Estimates, from a fitted model

Columns: ML-estimated highest phonon frequency [cm^-1]; ML-estimated bulk modulus [GPa]; ML-estimated thermal conductivity [W/(m K)]
Co1.34Al1.66O4: 730 206 7.7
BeV2O6: 1112 37.4 4.34
Rb3V2I8.73Cl0.27: 245 12.3 0.480
Mn2Si: 417 153 9.2
GaNiO2: 669 188 51
AgS2: 481 59 9.1
Br6K2Pd: 258 16.2 0.78
bismuth monoxide: 391 72 17.1
Sr3Tl3Nb2P3S17: 593 29.2 0.61
Co4W4H6O15: 1850 126 3.69
In2HgO4: 618 155 6.7
Sn0.28Ge0.72O2: 875 224 28.1
KLuSe2: 189 42.0 2.95
FePt2O3: 617 222 24.3
NaNiCoF6: 610 54 3.14
hexagonal LuAuSe3 [P63cm]: 231 41.7 1.21
Ca6PrP5O20: 1113 97 2.02
I8Ta3: 224 19.2 1.11
BeAg4P2: 475 76 12.9
Ba2CaSi2O7: 997 89 1.78
CuFe(SO4)2: 1245 57 2.97
GeC0.92N0.08: 931 159 68
YH6C3O9: 3153 27.6 2.03
LiPtIO4: 682 62 2.72